A fitted model's guesses for known or invented materials:

Q: What does ML-r²SCAN+rVV10 give for hexagonal MoTe2(0001) on hexagonal MoSe2(0001), fit 2 (remark: this method failed a lab check)?
A: The work of separation is 0.33 J/m^2.

Task: estimate the ML-r2SCAN meta-GGA result for the Ge3SbAs2O9(100) surface (P-1, triclinic).
Answer: surface energy γ 0.11 J/m^2

Task: estimate the ML model of the study of a defect (r²SCAN+rVV10, against HSE06's band edges) result for P on S's site in SiS2 (P-3m1) (remark: further charges may be stable).
Answer: defect formation enthalpy at mid-gap E_F under the growth conditions most favourable to the defect 1.66 eV

Task: estimate the ML-r2SCAN meta-GGA result for K2Si2S2O7 (Pnnm, orthorhombic).
Answer: low-frequency dielectric constant 5.51